Estimates for ideal, clean interfaces

film of trigonal SiTe₂(0001) on monoclinic TaAs₂(201̄)
functional: ML-estimated r²SCAN+rVV10
work of interfacial separation: 0.79 J/m2

film of hexagonal SrAg₅(0001) on orthorhombic AuSn₄(001)
functional: ML-estimated r²SCAN+rVV10
work of interfacial separation: 1.42 J/m2

film of tetragonal Hf₂Si(001) on cubic Th(111)
functional: ML-estimated r²SCAN+rVV10
work of interfacial separation: 2.93 J/m2

film of cubic Nb₃Pt(110) on rhombohedral RbHoO₂(101̄4)
functional: ML-estimated r²SCAN+rVV10
remark: this method failed a lab check: work of separation
work of interfacial separation: 1.77 J/m2

film of hexagonal Ti₂AlN(0001) on cubic Nb₃Te(110)
functional: ML-estimated r²SCAN+rVV10
work of interfacial separation: 4.15 J/m2

film of tetragonal Bi₂MgO₆(110) on tetragonal BaTiO₃(110)
functional: ML-estimated r²SCAN+rVV10
work of interfacial separation: 1.71 J/m2

film of cubic BaNbO₃(111) on cubic ScRh₃(111)
functional: ML-estimated r²SCAN+rVV10
work of interfacial separation: 4.5 J/m2

P-6m2 ZrTe(10-11) on R-3m PtCoO2(01-12)
functional: ML-estimated r²SCAN+rVV10
work of interfacial separation: 2.87 J/m2

film of cubic BaSnO₃(100) on cubic NiO(100)
functional: ML-estimated r²SCAN+rVV10
work of interfacial separation: 2.67 J/m2

film of tetragonal Ta₃B₂(100) on hexagonal MnSb(101̄1)
functional: ML-estimated r²SCAN+rVV10
work of interfacial separation: 3.37 J/m2

film of tetragonal Mo₂N(001) on tetragonal Ag₂BaGeS₄(001)
functional: ML-estimated r²SCAN+rVV10
remark: this method failed a lab check: work of separation
work of interfacial separation: 1.31 J/m2

film of rhombohedral Ti₅Al₂C₃(0001) on tetragonal MoSi₂(110)
functional: ML-estimated r²SCAN+rVV10
work of interfacial separation: 4.66 J/m2

film of rhombohedral NaLuS₂(101̄4) on orthorhombic GdGaO₃(001)
functional: ML-estimated r²SCAN+rVV10
work of interfacial separation: 1.09 J/m2

P63mc BeO(11-20) on P212121 BaGeO3(001)
functional: ML-estimated r²SCAN+rVV10
work of interfacial separation: 0.73 J/m2

Fm-3m Cu(111) on Fm-3m BaF2(110)
functional: ML-estimated r²SCAN+rVV10
remark: this method failed a lab check: work of separation
work of interfacial separation: 0.36 J/m2

Pm-3n W(100) on P42/nmc HgI2(001)
functional: ML-estimated r²SCAN+rVV10
remark: this method failed a lab check: work of separation
work of interfacial separation: 1.57 J/m2

Fm-3m Co2FeAl(111) on Fm-3m NiO(100)
functional: ML-estimated r²SCAN+rVV10
remark: this method failed a lab check: work of separation
work of interfacial separation: 1.3 J/m2

film of trigonal TiSe₂(0001) on cubic Bi₂Ru₂O₇(111)
functional: ML-estimated r²SCAN+rVV10
work of interfacial separation: 0.92 J/m2

Na(110)/spinel-structured MgAl₂O₄(001) interface
functional: ML-estimated r²SCAN+rVV10
remark: this method failed a lab check: a work of adhesion's change between two substrates
work of separation (WoS): 0.41 J/m2

film of tetragonal Zr₃Te(110) on cubic HgF₂(100)
functional: ML-estimated r²SCAN+rVV10
remark: this method failed a lab check: work of separation
work of interfacial separation: 6.11 J/m2

film of tetragonal K₂PtCl₄(100) on monoclinic GdTaO₄(010)
functional: ML-estimated r²SCAN+rVV10
work of interfacial separation: 0.27 J/m2

film of orthorhombic NiB(010) on tetragonal NbP(001)
functional: ML-estimated r²SCAN+rVV10
work of interfacial separation: 3.9 J/m2

V(110)/orthorhombic perovskite-structured CaTiO₃(100) interface
functional: ML-estimated r²SCAN+rVV10
remark: this method failed a lab check: a work of adhesion's change between two substrates
work of separation (WoS): 2.47 J/m2

film of orthorhombic RuB₂(001) on cubic Ta(100)
functional: ML-estimated r²SCAN+rVV10
work of interfacial separation: 4.53 J/m2